Machine-learning estimates (not calculations):

Calculations on Ni2Sb2O2S3 (C2/m) with ML-r²SCAN yield a second-order elastic constant C12 of 33 GPa.

Calculations on CuTi2Se4 (Fd-3m) with ML-r²SCAN yield a second-order elastic constant C12 of 63 GPa.

With ML-r2SCAN+rVV10, we obtain for Be8Mg3BaGe4Se16 (Cc) a second-order elastic constant C12 of 33 GPa.

Calculations on GeNbS3 (Pnma) with ML-r2SCAN+rVV10 yield a second-order elastic constant C12 of 16 GPa.

Calculations on Ga3PtCu2 (P4/mmm) with ML-r²SCAN yield a second-order elastic constant C12 of 129 GPa.

With ML-r²SCAN, we obtain for NbAgF6 (P4_2/mcm) a second-order elastic constant C12 of 37 GPa.

Calculations on Ti2U2Zr2Cs2Te13 (Amm2) with ML-r2SCAN+rVV10 yield a second-order elastic constant C12 of 14 GPa.

Calculations on SnAlON (Pca2_1) with ML-r2SCAN+rVV10 yield a second-order elastic constant C12 of 29 GPa.

With ML-r2SCAN+rVV10, we obtain for V2OCu3 (Pm) a second-order elastic constant C12 of 106 GPa.

With ML-r²SCAN, we obtain for MgYO2F (R3m) a second-order elastic constant C12 of 105 GPa.

With ML-r²SCAN, we obtain for CaBa2Rh3 (C2/c) a second-order elastic constant C12 of 37 GPa.

Calculations on Ru3Sc2Ge (R-3m) with ML-r²SCAN yield a second-order elastic constant C12 of 143 GPa.

With ML-r²SCAN, we obtain for Ni4GeSi (P-31m) a second-order elastic constant C12 of 176 GPa.

With ML-r²SCAN, we obtain for Na3FeH2P2O9 (C2/m) a second-order elastic constant C12 of 41 GPa.

With ML-r²SCAN, we obtain for Pd3CuGa12Zn2Sc4Mg2 (Amm2) a second-order elastic constant C12 of 72 GPa.

Calculations on IrErSi3 (I4mm) with ML-r²SCAN yield a second-order elastic constant C12 of 90 GPa.

Calculations on Pd4AgCu2Ca (R3m) with ML-r²SCAN yield a second-order elastic constant C12 of 95 GPa.

With ML-r²SCAN, we obtain for Zn5AuHf6 (Cmmm) a second-order elastic constant C12 of 62 GPa.

With ML-r²SCAN, we obtain for Au4Ag5F7 (Pna2_1) a second-order elastic constant C12 of 58 GPa.

With ML-r²SCAN, we obtain for SrPdGeSi (Cmcm) a second-order elastic constant C12 of 52 GPa.

With ML-r2SCAN+rVV10, we obtain for SbSe (P-3m1) a second-order elastic constant C12 of 30 GPa.

Calculations on Rb2Rh2US6 (C2/m) with ML-r²SCAN yield a second-order elastic constant C12 of 33 GPa.

With ML-r²SCAN, we obtain for BaSiCl6 (Cmme) a second-order elastic constant C12 of 12 GPa.

Calculations on Ga2Au5Ca2 (P4/mmm) with ML-r²SCAN yield a second-order elastic constant C12 of 67 GPa.